Estimates, from a fitted model

# ML-estimated Debye temperature [kelvins]
Ta$_{0.83}$Hg$_{0.17}$: 240
Sn$_2$La: 218
Sn$_2$SrP$_2$: 279
Al$_{1.01}$Co$_{0.495}$Ni$_{0.4208}$Pt$_{0.0742}$ (No. 221): 501
Pr$_{0.91}$Ru$_{0.09}$MnSi: 315
Nb0.71Ta0.29: 258
CuMgSn$_4$: 226
Ru$_5$Mg$_3$B$_2$: 408
LaFe2Cu2Ge: 292
Na$_2$O$_3$Rh: 420
Mg(Al2Fe)4: 538
Cr$_2$BaS$_4$ (No. 227): 295
ErMn9Fe4Si6 (P42/nmc): 555
CaPPt (F-43m): 283
Pt2SnY: 237
Sc$_2$Se$_{2.7}$S$_{0.3}$: 300
GdSbRh: 234
Hf4Au2O: 216
TaMnS$_3$: 261
NbGeS$_2$: 318
La$_4$Mn$_2$As$_{1.5}$P$_{3.5}$: 285
SiAl$_3$: 433
Yb$_2$CaTe$_4$: 166
ZnNdTeO: 228
AlNi2As2: 304
TiPtP: 329
Pt$_3$Ni (No. 223): 282
Cr2CAu (P63/mmc): 378
Au$_2$AsYb$_2$: 170
SnIn$_2$Ba$_6$S$_{11}$: 225
AgLaS$_3$: 255
Cu$_{1.2}$Ni$_{0.8}$Sn: 305